Rough figures, taken from calculations and perturbed at random

{"formula": "diamond cubic Si", "sg": "#227", "case": "Sb–Cl complex (Sb_Si–Cl_i)", "xc": "approximate HSE06", "association energy (energy released on pairing) for neutral defects [eV]": 0.39}
{"formula": "monoclinic HfO2", "sg": "#14", "case": "Al–vacancy complex (Al_Hf–V_O)", "xc": "approximate HSE06", "association energy (energy released on pairing) for neutral defects [eV]": 3.65}
{"formula": "rock-salt TiC", "case": "Ti-vacancy-assisted migration of Ti-site Ag", "xc": "approximate r2SCAN", "remark": "The search reached its limit of time before it had tried every likely hop, so a lower path is likelier than usual; The C atoms round a vacancy of Ti can bond to each other in many ways, of which a search meets only some", "3D migration energy barrier Em [eV]": 5.57}
{"formula": "monoclinic ZrO2", "sg": "P21/c", "case": "Si on Zr's site next to Y on Zr's site", "xc": "approximate HSE06", "remark": "the host may rearrange around Si_Zr–Y_Zr(+1)", "donor level (+1/0) above Ev [eV]": 0.37}
{"formula": "wurtzite AlN", "sg": "#186", "case": "Ge–vacancy complex (Ge_Al–V_N)", "xc": "approximate HSE06", "remark": "a lower state of Ge_Al–v_N(-3) may be missing", "association energy (energy released on pairing) for (Ge_Al–V_N)⁻³ from Ge_Al⁻¹ + V_N⁻² [eV]": 3.22}
{"formula": "β-Ga2O3", "sg": "C2/m", "case": "Al on Ga's site next to F on O's site", "xc": "approximate HSE06", "association energy (energy released on pairing) for Fermi level at the host's own trapped hole's level [eV]": 0.1}
{"formula": "quartz (SiO2)", "sg": "#154", "case": "C–C complex (C_Si–C_Si)", "xc": "approximate HSE06", "remark": "C_Si–C_Si(0) may not be converged", "donor level (+1/0) above Ev [eV]": 2.27}
{"formula": "GaSb", "sg": "F-43m", "case": "F migration by the interstitial mechanism, zinc-blende, charge -1", "xc": "approximate r2SCAN", "3D migration energy barrier Em [eV]": 0.87}
{"formula": "monoclinic HfZrO4", "sg": "#7", "case": "La–Ti complex (La_Hf–Ti_Hf), an ordered alloy", "xc": "approximate HSE06", "association energy (energy released on pairing) for neutral defects [eV]": 0.59}
{"formula": "cuprite (Cu2O)", "case": "Zn–H complex (Zn_Cu–H_i)", "xc": "approximate HSE06", "association energy (energy released on pairing) for (Zn_Cu–H_i)⁰ from Zn_Cu⁰ + H_i⁰ [eV]": 1.3}
{"formula": "hafnon (HfSiO4)", "case": "Si–Ti complex (Si_Hf–Ti_Hf)", "xc": "approximate HSE06", "remark": "the host may rearrange around Si_Hf–Ti_Hf(+2); the host may rearrange around Si_Hf(+2)", "association energy (energy released on pairing) for p-type limit, EF = Ev [eV]": 0.51}
{"formula": "alpha-Al2O3", "sg": "R-3c", "case": "Ca on Al's site next to Ti on Al's site", "xc": "approximate HSE06", "double acceptor level (-1/-2) above Ev [eV]": 6.62}
{"formula": "zinc-blende SiGe", "sg": "F-43m", "case": "Sn on Ge's site next to a vacancy of Ge, an ordered alloy", "xc": "approximate HSE06", "remark": "Sn_Ge–v_Ge(0) can rearrange into a lower defect; Sn_Ge–v_Ge(-1) can rearrange into a lower defect", "acceptor level (0/-1) above Ev [eV]": 0.5}
{"formula": "4H-SiC", "case": "C–Mg complex (C_Si–Mg_Si)", "xc": "approximate HSE06", "association energy (energy released on pairing) for n-type limit, EF = Ec [eV]": 0.2}
{"formula": "zinc-blende AlAs", "sg": "F-43m", "case": "O on As's site next to O on As's site", "xc": "approximate HSE06", "remark": "the host may rearrange around O_As–O_As(0)", "association energy (energy released on pairing) for neutral defects [eV]": 1.51}
{"formula": "wurtzite GaN", "sg": "P63mc", "case": "Fe on Ga's site next to a vacancy of N", "xc": "approximate HSE06", "double donor level (+2/+1) above Ev [eV]": 0.77}
{"formula": "α-quartz GeO2", "case": "interstitial As diffusion, singly negative", "xc": "approximate r2SCAN", "migration energy along at least the [0 0 1] direction [eV]": 1.59}
{"formula": "bixbyite Y2O3", "case": "Ge–Hf complex (Ge_Y–Hf_Y)", "xc": "approximate HSE06", "association energy (energy released on pairing) for (Ge_Y–Hf_Y)⁺² from Ge_Y⁺¹ + Hf_Y⁺¹ [eV]": -0.14}
{"formula": "wurtzite ZnO", "sg": "#186", "case": "Ag–vacancy complex (Ag_Zn–V_O)", "xc": "approximate HSE06", "double donor level (+2/+1) above Ev [eV]": 0.35}
{"formula": "2H-WSe2", "case": "H–H complex (H_i–H_i)", "xc": "approximate HSE06", "transition level (+2/0) above Ev [eV]": 0.12}
{"formula": "orthorhombic NiSi", "case": "interstitial C diffusion", "xc": "approximate r2SCAN", "Em along [1 0 0] [eV]": 1.68}
{"formula": "zinc-blende GaAs", "case": "As-vacancy-assisted migration of As-site Se, doubly positive", "xc": "approximate r2SCAN", "remark": "The guest and the vacancy have formal charges of one sign, so they may repel, and be kept together only by the definition", "3D migration energy barrier Em [eV]": 2.75}
{"formula": "rutile SnO2", "case": "interstitial Mn diffusion, triply positive, unpaired electrons: 4", "xc": "approximate r2SCAN", "Em along [0 0 1] [eV]": 0.7}
{"formula": "rhombohedral LiTaO3", "case": "interstitial Ru diffusion, net charge +4, unpaired electrons: 2", "xc": "approximate HSE06", "remark": "In r2SCAN the search met a form with two or more host atoms on other elements' sites, 1.9 eV under the path's top", "3D migration energy barrier Em [eV]": 3.55}
{"formula": "orthorhombic Si2N2O", "case": "interstitial W diffusion, doubly positive, unpaired electrons: 2", "xc": "approximate HSE06", "remark": "If the spin changes on the way, to 4 unpaired electrons, the barrier in r2SCAN could be as low as 0.76 eV; If the spin changes on the way, to 4 unpaired electrons, the barrier in HSE06 could be as low as 0.77 eV", "Em along [0 0 1] [eV]": 1.16}
{"formula": "ZrSiO4", "sg": "I41/amd", "case": "Sb migration by the interstitial mechanism, zircon-type, charge -1", "xc": "approximate r2SCAN", "Em along [0 0 1] [eV]": 0.7}
{"formula": "wurtzite BeO", "case": "interstitial Zr diffusion, net charge +4", "xc": "approximate r2SCAN", "remark": "In r2SCAN a form with the displaced host atom further from the guest, or the host further rearranged, lies up to 0.1 eV below the lowest compact form", "3D migration energy barrier Em [eV]": 1.73}
{"formula": "monoclinic InGaZnO4", "sg": "#10", "case": "Zn–vacancy complex (Zn_Ga–V_Ga), an ordered alloy", "xc": "approximate HSE06", "remark": "the host may rearrange around Zn_Ga–v_Ga(-1)", "transition level (-1/-3) above Ev [eV]": 2.53}
{"formula": "NiSi2", "sg": "Fm-3m", "case": "Ag migration by the vacancy mechanism, fluorite-type, on Ni's site, paired with a vacancy of Ni", "xc": "approximate r2SCAN", "remark": "In r2SCAN the search met a form with two or more host atoms on other elements' sites, 3.2 eV under the path's top", "3D migration energy barrier Em [eV]": 4}
{"formula": "beta-Si3N4", "sg": "#176", "case": "B–Mg complex (B_Si–Mg_Si)", "xc": "approximate HSE06", "association energy (energy released on pairing) for (B_Si–Mg_Si)⁻² from B_Si⁻¹ + Mg_Si⁻¹ [eV]": 0.09}
{"formula": "cubic C", "sg": "#227", "case": "nitrogen-vacancy (NV) center (N_C–V_C)", "xc": "approximate HSE06", "association energy (energy released on pairing) for (N_C–V_C)⁻² from N_C⁻¹ + V_C⁻¹ [eV]": 4.28}
{"formula": "2H-MoS2", "case": "F–W complex (F_S–W_Mo)", "xc": "approximate HSE06", "association energy (energy released on pairing) for neutral defects [eV]": -0.47}